# Neural-network predictions for materials that may not exist

1. Zr$_{4}$H$_{2}$BrN$_{3}$O$_{2}$ (#33): ML-r²SCAN+rVV10 hole effective mass 1.59 m₀
2. Al$_{3}$CdSb$_{5}$ (#5): ML-r²SCAN+rVV10 hole effective mass 0.46 m₀
3. Gd8Bi8IrO22F7 (Cmmm): ML-r²SCAN hole effective mass 6.7 m₀
4. Ra$_{3}$SeS$_{2}$ (#9): an ML model of a calculation of effective masses (r²SCAN on HSE06's structure, without spin-orbit coupling) ⟨m$_{h}$*⟩ 1.70 m₀